Machine-learning estimates, not calculations

{"compound": "bixbyite In2O3", "system": "zinc-chlorine pair (Zn_In–Cl_O)", "method": "ML-predicted HSE06", "association energy for (Cl_O–Zn_In) (q = 0) from Cl_O (q = +1) + Zn_In (q = -1) (> 0 is attractive) [eV]": 1.1}